Estimated by a model fitted to DFT

surrogate HSE06 gives substitutional C on the N sublattice next to a N_i interstitial in wurtzite GaN (P63mc) (remark: shallow levels aren't counted) a +3/+2 level relative to the VBM of 0.4 eV.
ML-estimated HSE06 gives an empty O lattice site and the Co interstitial on neighbouring sites in sapphire (Al2O3) (remark: shallow levels aren't counted) a ε(+3/+2) − E_V of 2.53 eV.
ML-estimated HSE06 predicts that Fe at a site normally held by Hf paired with the La_Hf substitutional defect at nearest-neighbour distance in monoclinic HfO2 (remark: shallow levels aren't counted) has a transition level for -1/-2 relative to the VBM of 1.67 eV.
ML-HSE06 gives a nearest-neighbor pair of a vacant carbon site and germanium at a carbon site in C (Fd-3m) (remark: shallow levels aren't counted) a transition level above valence band (0/-1) of 1.85 eV.
ML-HSE06 predicts that a complex of an As_O substitution and a Ge_Si substitution in α-quartz SiO2 (remark: shallow levels aren't counted) has a (+3/+2) level measured from the valence band maximum of 0.69 eV.
surrogate HSE06 gives a Si interstitial next to a vanadium interstitial in c-elemental silicon (remark: shallow levels aren't counted) a (0/-) defect level above the top of the valence band of 1.1 eV.
ML-estimated HSE06 predicts that N on C's site next to Sb on Si's site in 3C-SiC (remark: shallow levels aren't counted) has a ε(+1/0) above the valence band maximum of 1.68 eV.
ML-predicted HSE06 gives a nearest-neighbor pair of a Co atom at an interstitial site and Sb substituting for Ga in beta-Ga2O3 (remark: shallow levels aren't counted) a ε(+4/+3) − E_V of 1.87 eV.
ML-estimated HSE06 gives an O atom at an interstitial site beside I at an O site in monoclinic ZrO2 (remark: shallow levels aren't counted) a transition level above valence band (-1/-3) of 5.03 eV.